ML estimates for real and hypothetical materials

[ML-r2SCAN with HSE06 band edges] Rb2BePo2 in Ibam, vacancy on the polonium sublattice (VPo), under the most favorable growth conditions for the defect (remark: further charges may be stable): defect formation energy of the +2 charge state for E_F at the valence band edge = -0.3 eV
[ML-r2SCAN+rVV10 with HSE06 band edges] GeSeS in P21/c, Mn on Ge's site, in the growth that favours it most (remark: further charges may be stable): defect formation energy of the +2 charge state for E_F at the valence band edge = 1.2 eV
[ML-r2SCAN with HSE06 band edges] spinel titanium(IV) nitride, titanium interstitial (Ti_i), under the most favorable growth conditions for the defect (remark: further charges may be stable): defect formation energy of the +2 charge state for E_F at the valence band edge = 0.4 eV
[ML-r2SCAN with HSE06 band edges] Ag2HgSnS4 in Pc, Hg vacancy, in the growth that favours it most (remark: further charges may be stable): defect formation energy of the +2 charge state for E_F at the valence band edge = 1.4 eV